Calculated results with some random noise added

Formula, Symmetry, Case, Method, Remark, Result
In2O3, Ia-3, "Li migration by the interstitial mechanism, bixbyite, charge +1", approximate r2SCAN, -, migration barrier (in all three dimensions) 0.41 eV
ZnSe, F-43m, "Mn migration by the interstitial mechanism, zinc-blende, charge +1, unpaired electrons: 4", approximate HSE06, -, migration barrier (in all three dimensions) 0.28 eV
fluorite-type calcium difluoride, -, "migration of the Na_Ca–V_Ca pair, q = -3", approximate r2SCAN, "The guest and the vacancy have formal charges of one sign, so they may repel, and be kept together only by the definition", migration barrier (in all three dimensions) 1.85 eV
La2O3, P-3m1, "S migration by the vacancy mechanism, hexagonal, on O's site, paired with a vacancy of O, charge +2", approximate r2SCAN, -, migration barrier (within the (0 0 1) plane) 1.46 eV
ZrN, Fm-3m, "C migration by the vacancy mechanism, rock-salt, on N's site, paired with a vacancy of N", approximate r2SCAN, -, migration barrier (in all three dimensions) 5.08 eV
zinc-blende ZnTe, -, "migration of the Hf interstitial, q = +2", approximate HSE06, -, migration barrier (in all three dimensions) 1.52 eV
InGaZnO4, P2/m, "Li migration by the interstitial mechanism, ordered crystalline, charge +1", approximate r2SCAN, -, migration barrier (along [0 1 0]) 0.03 eV
bixbyite scandium sesquioxide, -, "migration of the C_O–V_O pair, q = 0", approximate r2SCAN, -, migration barrier (in all three dimensions) 2.52 eV
rock-salt magnesium monoxide, -, "migration of the Co interstitial, q = 0, unpaired electrons: 1", approximate r2SCAN, -, migration barrier (in all three dimensions) 0.08 eV
Ta, Im-3m, "Re migration by the vacancy mechanism, bcc, on Ta's site, paired with a vacancy of Ta", approximate r2SCAN, -, migration barrier (in all three dimensions) 2.54 eV
wurtzite zinc monoxide, -, "migration of the Al interstitial, q = +3", approximate r2SCAN, "In r2SCAN a form with the displaced host atom further from the guest, or the host further rearranged, lies up to 0.3 eV below the lowest compact form", migration barrier (within the (0 0 1) plane) 1.56 eV
Al2O3, C2/m, "Sn migration by the vacancy mechanism, θ-phase, on Al's site, paired with a vacancy of Al, charge -2", approximate HSE06, The r2SCAN search in the smaller supercell gave a path whose top lies 0.3 eV above this path's highest saddle in that same cell, migration barrier (along [0 1 0]) 3.06 eV
fluorite-type cobalt disilicide, -, migration of the Ag_Co–V_Co pair, approximate r2SCAN, -, migration barrier (in all three dimensions) 2.59 eV
zinc-blende boron nitride, -, "migration of the Zr_B–V_B pair, q = -2", approximate r2SCAN, -, migration barrier (in all three dimensions) 5.07 eV
zinc-blende boron monoarsenide, -, "migration of the Ti_B–V_B pair, q = -2", approximate r2SCAN, "In r2SCAN, at the lowest form, the triplet lies only +0.22 eV from the closed shell before it relaxes, and it has a path only in the smaller cell", migration barrier (in all three dimensions) 3.75 eV
zinc-blende gallium monoarsenide, -, "migration of the B interstitial, q = +1", approximate r2SCAN, -, migration barrier (in all three dimensions) 0.82 eV
ZnS, F-43m, "Cr migration by the interstitial mechanism, zinc-blende, charge +1, unpaired electrons: 5", approximate HSE06, -, migration barrier (in all three dimensions) 0.5 eV
zircon-type ZrSiO4, -, "migration of the C interstitial, q = +4", approximate r2SCAN, -, migration barrier (along [0 0 1]) 2.1 eV
rhombohedral lithium metatantalate, -, "migration of the Ga interstitial, q = +3", approximate r2SCAN, -, migration barrier (within the (0 0 1) plane) 2.77 eV
hcp cobalt metal, -, migration of the Nb_Co–V_Co pair, approximate r2SCAN, -, migration barrier (in all three dimensions) 1.05 eV
zinc-blende aluminium arsenide, -, "migration of the Mn interstitial, q = +2, unpaired electrons: 5", approximate r2SCAN, -, migration barrier (in all three dimensions) 1.12 eV
rock-salt tantalum(IV) carbide, -, migration of the Nb_Ta–V_Ta pair, approximate r2SCAN, -, migration barrier (in all three dimensions) 5.91 eV
diamond-cubic carbon, -, "migration of the S interstitial, q = 0", approximate r2SCAN, -, migration barrier (in all three dimensions) 4.15 eV
MoS2, P63/mmc, "Si migration by the interstitial mechanism, bulk 2H, charge +2", approximate HSE06, -, migration barrier (within the (0 0 1) plane) 1.59 eV